Estimated by a model fitted to DFT

[surrogate hybrid DFT (HSE06)] monoclinic hafnia (space group No. 14), Be_Hf–F_O center: Eb for Be_Hf[+1] + F_O[+1] → (Be_Hf–F_O)[+2] (energy released on pairing) = 0.37 eV